# A fitted model's guesses for known or invented materials (not calculations)

With ML-r2SCAN+rVV10 with HSE06 band edges, we obtain for P4/nmm LaSF(001) on R-3m RbErS2(0001) (remark: 4f levels left out) a valence band lineup (LaSF measured from RbErS2) of -2.38 eV.
Calculations on the ZrO4Se(010) surface [Pna21] with ML-r2SCAN+rVV10 yield an IP of 7.12 eV.